Values estimated by a neural network for known or invented materials.

According to ML-r2SCAN+U, tetragonal Ca7ZrCu8O16 (#139) has a predicted electronic band gap of 0.00 eV.

At the ML-rev-vdW-DF2 level, trigonal Ta3SI3Br4 (#156) shows a predicted electronic band gap of 0.73 eV.

According to ML-r2SCAN+rVV10, orthorhombic TmGaS3 (#40) (remark: 4f levels left out) has a predicted electronic band gap of 2.39 eV.

At the ML-r2SCAN meta-GGA level, hexagonal KZnBe3F9 (#188) shows a predicted electronic band gap of 7.02 eV.